crystal & symmetry & case & theory & remark & result \\
\hline
a-Ge₀.₃₄As₀.₁₄Sb₀.₀₅Te₀.₂₁Se₀.₂₆ & - & - & an ML model of a learned potential & - & ρ 4.9 g/cm³ \\
Th₄Nb₅Hf & C2/m & neutral Th monovacancy (VTh), Th-rich & ML-r²SCAN & - & formation energy E_f 2.7 eV \\
MnZnSm₂O₆ & P2₁/c & absolute temperature 300 K & ML-r²SCAN+U & - & isotopically pure κph 5 W m-1 K-1 \\
junction between GaAs₀.₂₅P₀.₇₅ and In₀.₁₂₅Al₀.₂₅Ga₀.₆₂₅As (substrate: Ge(001)) & - & - & ML-HSE06 with spin–orbit coupling & this method failed a lab check & conduction band lineup (In₀.₁₂₅Al₀.₂₅Ga₀.₆₂₅As measured from GaAs₀.₂₅P₀.₇₅) 0.0 eV \\
Zr₂Be₂Ra₄KB₆O₁₈Cl₃ & P4₂nm & - & ML-r²SCAN & - & ε(0) 10 \\
YSi in contact with diamond(001) & - & - & ML-r²SCAN with HSE06 band edges & this method failed a lab check & Schottky barrier Φn 4.3 eV \\
ZrWCa₂O₆ & F4̄3m & - & ML-r²SCAN+U and HSE06 & - & ε(0) 27 \\
Ga5H11N3 & P21/c & - & ML-r²SCAN+rVV10 & - & CBM effective mass 1.0 mₑ \\